As discussed, the ML-estimated Debye temperature of FeSb0.32As1.68 (Pnnm) is 505 K.
As discussed, the ML-estimated fundamental gap of Y(AgTe)₃ is 0.48 eV.
As discussed, the ML-estimated fundamental gap of Cs₁.₂Rb₁.₈Nb₂AsSe₁₁ is 1.39 eV.
As discussed, the ML-estimated formation energy of Li5Tb4TlO10 is -3.06 eV/atom.